| Compound | Symmetry | Theory | B0 [GPa] |
|---|---|---|---|
| Th₂Ce₂La₃O₁₁ | #88 | ML-r2SCAN meta-GGA | 134 |
| N₂Si₇P₆ | #12 | ML-r²SCAN+rVV10 | 46.1 |
| NiMgLi₂As₂O₈ | #2 | ML-r²SCAN+U | 96 |
| H₂MnF₆ | #225 | ML-r²SCAN+U | 22.0 |
| Pb₂Hf₂N | #164 | ML-r2SCAN meta-GGA | 62 |
| H2Zr2O3 | P321 | ML-r2SCAN meta-GGA | 178 |
| MgV3 | R-3m | ML-r2SCAN meta-GGA | 92 |
| AlNb₂Mn₄Ta₂Sc | #147 | ML-r2SCAN meta-GGA | 124 |
| Al₆CuCa | #123 | ML-r2SCAN meta-GGA | 75 |
| BaTb2O4 | P21/m | ML-r2SCAN meta-GGA | 105 |
| GaRa₃N₃ | #62 | ML-DFT (PBEsol) | 48.0 |
| SrRh4Bi4 | I4/m | ML-r²SCAN+rVV10 | 74 |